{"compound": "Rb2PbTiO4", "space_group": "R3m", "system": "Rb on O's site, in the growth that favours it most", "method": "ML-r2SCAN with HSE06 band edges", "remark": "further charges may be stable", "formation energy with the Fermi level at midgap [eV]": 2.68}
{"compound": "MgAs4", "space_group": "P41212", "system": "Ge on As's site", "method": "ML-r2SCAN with HSE06 band edges", "remark": "further charges may be stable", "acceptor ionization energy (-/0) [eV]": 0.16}